Crystal; Space group; Case; Theory; Remark; Result
In₂MgO₄; #227; neutral In vacancy, in the indium-rich limit; ML-r²SCAN; -; defect formation energy 9.3 eV
TiN(001)–anti-rutile-type Ti₂N(110) interface; -; -; ML-r2SCAN+rVV10; this method failed a lab check; work of separation 2.6 J/m²
V6Cr4Bi2Pt2O29; P63mc; -; ML-r²SCAN; -; predicted band gap 0.1 eV
bilayer Nb2AgTe4; -; -; ML-r2SCAN+rVV10; this method failed a lab check; work of separation 0.45 J/m²
P63/mmc BN(0001) on Cmcm InPO4(011); -; -; ML-r2SCAN+rVV10 with HSE06 band edges; -; valence offset (film less substrate) 2.4 eV
Pb(111)/1L arsenene junction; -; -; ML-r2SCAN+rVV10 with HSE06 band edges; this method failed a lab check; electron barrier 0.6 eV
tetragonal PbTiO₃(100) on tetragonal AgGaS₂(103); -; -; ML-r2SCAN+rVV10; this method failed a lab check; work of separation 0.9 J/m²
Sr₀.₅Ca₀.₅SnO₃/KTa₀.₅Nb₀.₅O₃ (substrate: NaTa₀.₅Sb₀.₅O₃(001)); -; -; an ML model of a dielectric-dependent hybrid + SOC; this method failed a lab check; electron barrier from the first layer into the second -1.2 eV
GaAs0.1875Sb0.8125/AlAs on GaAs(001); -; -; ML-HSE06 + SOC; this method failed a lab check; hole barrier from the first layer into the second 1.6 eV
amorphous Hf52Cu30La18 oxide; -; -; ML-r²SCAN; a learned potential made the glass; static dielectric constant 20
Li3TaNb3NiN8; P4mm; (001) surface; ML-r²SCAN; -; surface energy 1.0 J/m²
B4O3N2; Cm; -; ML-r2SCAN+rVV10; -; shear modulus 63 GPa
MnLiSb; #129; Sb vacancy; ML-HSE06; further charges may be stable; transition level above valence band (+1/0) 0.7 eV
VS₂/1L GeS junction; -; -; ML-r2SCAN+rVV10; -; unrelaxed work of separation 0.3 J/m²
amorphous Ga63Ta37 oxynitride with 22% N; -; -; an ML model of a learned potential; -; density 5.8 g/cm³
Ni₃TaTi; #8; -; ML-r²SCAN; -; shear modulus 70 GPa
PdY₂C; #11; -; ML-r²SCAN; -; shear modulus 41 GPa
C2/m As2Te3(100) on Pna21 ZnSiN2(120); -; -; ML-r2SCAN+rVV10 with HSE06 band edges; -; valence offset (film less substrate) 1.6 eV
crystalline W₃Tc in contact with HfO₂, interfacial oxygen 7 nm⁻²; -; -; ML-r²SCAN; a learned potential made the glass; unrelaxed work of separation 2.7 J/m²
C₄H₁₂AgNaO₁₂Sr; #1; -; ML-r2SCAN+rVV10; without LO-TO splitting; top optical phonon 3620 cm⁻¹
Zn₄As₆ON₁₂; #217; -; ML-r²SCAN; -; hole mass 2.5 m_e
CaN₂F₂; #12; neutral N vacancy, in the nitrogen-rich limit; ML-r²SCAN; -; defect formation energy 3.0 eV
amorphous Al0.7Hf0.3O1N0.43 on GaN; -; -; ML-r2SCAN with hybrid band edges; "a learned potential made the glass; this method failed a lab check"; electron barrier 1.7 eV
GaB; P-1; -; ML-r²SCAN; without LO-TO splitting; top optical phonon 1089 cm⁻¹
In₀.₄₃₇₅Ga₀.₅₆₂₅As₀.₃₁₂₅P₀.₆₈₇₅/AlAs (substrate: GaAs(001)); -; -; ML-HSE06 + SOC; this method failed a lab check; electron barrier from the first layer into the second 0.1 eV
SnMgSrP₄; #122; -; ML-r²SCAN; -; mean linear thermal expansion at 300 K 11 ppm/K
LaTe₃; #11; -; ML-rev-vdW-DF2; -; energy of formation -1.0 eV per atom
Zn2N; P-6m2; -; ML-r²SCAN; -; resistivity at 300 K 24 μΩ cm
amorphous SiO₂/HfO₂ stack with an oxide layer whose cations are 50% dysprosium and 50% mercury; -; -; ML-r²SCAN; "a learned potential made the glass; this method failed a lab check; the HfO2 is largely crystalline"; threshold shift -0.66 V
RuAl(110)–B-type pentoxide-type Ta₂O₅(100) interface; -; -; ML-r2SCAN+rVV10; this method failed a lab check; work of separation 1.3 J/m²
Cd₃Pd₃Ca₂; #160; -; ML-r²SCAN; -; predicted band gap 0.0 eV
Ni₃Ta₂S₈; #55; H interstitial defect, growth conditions most conducive to defect formation; ML-r2SCAN with HSE06 band edges; further charges may be stable; formation energy with Fermi level in mid gap 0.8 eV